Machine-learning estimates, not calculations

{"formula": "BaS3 (001) (P-421m) with a VTc (100) (Pm-3m) overlayer", "xc": "ML-r2SCAN+rVV10", "remark": "this method failed a lab check: work of separation", "work of separation [J/m²]": 3.68}
{"formula": "BaTiO3 (110) (P4mm) with a ScGe2 (010) (Cmcm) overlayer", "xc": "ML-r2SCAN+rVV10", "remark": "this method failed a lab check: work of separation", "work of separation [J/m²]": 1.52}
{"formula": "BaBiO3 (10-1) (C2/m) with an YF3 (010) (Pnma) overlayer", "xc": "ML-r2SCAN+rVV10", "work of separation [J/m²]": 0.96}
{"formula": "Pm-3m Ni3Si(110) on P63mc CuI(11-20)", "xc": "ML-r2SCAN+rVV10", "remark": "this method failed a lab check: work of separation", "work of separation [J/m²]": 1.72}
{"formula": "Pm-3n Mo3Ga(100) on R-3m Ba3Nb2O8(01-12)", "xc": "ML-r2SCAN+rVV10", "remark": "this method failed a lab check: work of separation", "work of separation [J/m²]": 1.25}
{"formula": "HgIn (10-14) (R-3m) with a LaSe (100) (Fm-3m) overlayer", "xc": "ML-r2SCAN+rVV10", "work of separation [J/m²]": 1.26}
{"formula": "LaInO3 (001) (Pnma) with a NiS (11-20) (R3m) overlayer", "xc": "ML-r2SCAN+rVV10", "remark": "this method failed a lab check: work of separation", "work of separation [J/m²]": 0.96}
{"formula": "ZnSnF6 (01-12) (R-3) with a MoO2 (10-1) (P21/c) overlayer", "xc": "ML-r2SCAN+rVV10", "remark": "this method failed a lab check: work of separation", "work of separation [J/m²]": 1.31}